Calculated results with some random noise added

Compound; Case; Method; Remark; Migration energy for two-dimensional diffusion in the (0 0 1) plane [eV]
wurtzite ZnO; interstitial iron (Fe_i) diffusion, triply positive, unpaired electrons: 5; approximate DFT-r2SCAN; In r2SCAN a form with the displaced host atom further from the guest, or the host further rearranged, lies up to 0.3 eV below the lowest compact form; 1.33